Machine-learning estimates, not calculations

Crystal	Functional	Remark	Interfacial work of separation [J m-2]
CuAl (10$\bar{1}$) on a Ta$_2$AlC (0001) substrate	ML-estimated r2SCAN+rVV10	-	4.06
Ta$_5$Si$_3$ (110) on a Mo$_3$Te$_4$ (01$\bar{1}$2) substrate	ML-estimated r2SCAN+rVV10	-	2.26
P63/mmc NbSe2(0001) on P21/c Sr2B2O5(100)	ML-estimated r2SCAN+rVV10	this method failed a lab check: work of separation	0.44
YCu$_5$ (0001) on a PtSe$_2$ (0001) substrate	ML-estimated r2SCAN+rVV10	-	1.56
Rb$_2$Se (110) on a cubic CdS (100) substrate	ML-estimated r2SCAN+rVV10	-	0.69
Na(110) on TaC(001) (rock salt structure)	ML-estimated r2SCAN+rVV10	this method has passed no lab check, and failed one on pairs that react	0.93
Pm-3m Ni3Si(110) on Cmcm Fe3Al2Si4(010)	ML-estimated r2SCAN+rVV10	-	4.78
Mg (10$\bar{1}$0) on a Zr (10$\bar{1}$1) substrate	ML-estimated r2SCAN+rVV10	-	2.21
Zr$_5$Te$_6$ (11$\bar{2}$0) on an InBi (001) substrate	ML-estimated r2SCAN+rVV10	-	1.19
InS (100) on a LiI (100) substrate	ML-estimated r2SCAN+rVV10	-	0.17
ScAlN$_2$ (110) [wurtzite (10-10)] on a ZnP$_2$ (001) substrate	ML-estimated r2SCAN+rVV10	-	1.58
PtCoO$_2$ (0001) on a Sr$_2$SnS$_4$ (100) substrate	ML-estimated r2SCAN+rVV10	this method failed a lab check: work of separation	2.29